compound & theory & remark & valence-band offset (first layer minus the second layer) [eV] \\
\hline
β-Ga1.75In0.25O3/β-In0.5Al1.5O3 heterojunction on β-Al0.75Ga1.25O3(001) & an ML model of a dielectric-dependent hybrid + spin-orbit coupling & this method failed a lab check & 0.25 \\
Pb0.5Ba0.5HfO3/LaScO3 heterojunction on LaScO3(001) & an ML model of a dielectric-dependent hybrid + spin-orbit coupling & this method failed a lab check & 0.47 \\
PbHfO3/SrZrO3 heterojunction on CaTiO3(001) & an ML model of a dielectric-dependent hybrid + spin-orbit coupling & this method failed a lab check & 1.32 \\
β-Al0.75In0.25GaO3/β-Al1.25Ga0.75O3 on β-Al0.25In0.5Ga1.25O3(−201) & an ML model of a dielectric-dependent hybrid + spin-orbit coupling & this method failed a lab check & 0.26 \\
BiSc0.5In0.5O3/KTaO3 on KTaO3(001) & an ML model of a dielectric-dependent hybrid + spin-orbit coupling & this method failed a lab check & 0.89 \\
SrTi0.5Sn0.5O3/Ba0.5Sr0.5Hf0.25Ti0.75O3 heterojunction on AgNbO3(001) & an ML model of a dielectric-dependent hybrid + spin-orbit coupling & this method failed a lab check & -0.43 \\
YLuO3/NaTaO3 heterojunction on NaNbO3(001) & an ML model of a dielectric-dependent hybrid + spin-orbit coupling & this method failed a lab check & 0.81 \\
β-Al0.25In0.5Ga1.25O3/β-Al0.75In0.5Ga0.75O3 heterojunction on β-Al0.5In0.5GaO3(010) & an ML model of a dielectric-dependent hybrid + spin-orbit coupling & this method failed a lab check & 0.10 \\
LaInO3/PbZrO3 heterojunction on LaAl0.5Y0.5O3(001) & an ML model of a dielectric-dependent hybrid + spin-orbit coupling & this method failed a lab check & -0.62 \\
NaSbO3/SrZrO3 on AgTaO3(001) & an ML model of a dielectric-dependent hybrid + spin-orbit coupling & this method failed a lab check & -0.38 \\
β-Ga2O3/β-Ga0.5Al1.5O3 heterojunction on β-Ga2O3(−201) & an ML model of a dielectric-dependent hybrid + spin-orbit coupling & this method failed a lab check & 0.36 \\
AgTaO3/AgNbO3 heterojunction on SrTiO3(001) & an ML model of a dielectric-dependent hybrid + spin-orbit coupling & this method failed a lab check & -0.26 \\
SrZrO3/Sr0.5Ba0.5HfO3 heterojunction on YLuO3(001) & an ML model of a dielectric-dependent hybrid + spin-orbit coupling & this method failed a lab check & -0.05 \\
β-In0.25Al0.75GaO3/β-Al1.25In0.25Ga0.5O3 heterojunction on β-Al0.75In0.5Ga0.75O3(001) & an ML model of a dielectric-dependent hybrid + spin-orbit coupling & this method failed a lab check & 0.21 \\
KSb0.75Ta0.25O3/SrTi0.5Sn0.5O3 heterojunction on CaZrO3(001) & an ML model of a dielectric-dependent hybrid + spin-orbit coupling & this method failed a lab check & -0.26 \\
β-Ga2O3/β-Ga0.75Al1.25O3 heterojunction on β-Ga2O3(−201) & an ML model of a dielectric-dependent hybrid + spin-orbit coupling & this method failed a lab check & 0.27 \\
β-Al0.75In0.5Ga0.75O3/β-Al1.5In0.5O3 on β-Ga2O3(010) & an ML model of a dielectric-dependent hybrid + spin-orbit coupling & this method failed a lab check & 0.27 \\
β-Al0.25In0.25Ga1.5O3/β-Ga0.75Al1.25O3 heterojunction on β-Al0.5Ga1.5O3(010) & an ML model of a dielectric-dependent hybrid + spin-orbit coupling & this method failed a lab check & 0.10 \\
SrGeO3/CaTiO3 heterojunction on SrTiO3(001) & an ML model of a dielectric-dependent hybrid + spin-orbit coupling & this method failed a lab check & -0.02 \\
SrSnO3/KNb0.5Ta0.5O3 heterojunction on NdGaO3(001) & an ML model of a dielectric-dependent hybrid + spin-orbit coupling & this method failed a lab check & -0.47 \\
SrGeO3/LaSc0.25Al0.75O3 heterojunction on KTaO3(001) & an ML model of a dielectric-dependent hybrid + spin-orbit coupling & this method failed a lab check & 0.07 \\
PbTiO3/PbGe0.25Ti0.75O3 heterojunction on LSAT(001) & an ML model of a dielectric-dependent hybrid + spin-orbit coupling & this method failed a lab check & 0.05 \\
β-In0.5Al1.5O3/β-Ga1.25Al0.75O3 heterojunction on β-Al0.5Ga1.5O3(001) & an ML model of a dielectric-dependent hybrid + spin-orbit coupling & this method failed a lab check & -0.13 \\
β-AlGaO3/β-Ga2O3 heterojunction on β-Al1.5In0.25Ga0.25O3(001) & an ML model of a dielectric-dependent hybrid + spin-orbit coupling & this method failed a lab check & -0.11 \\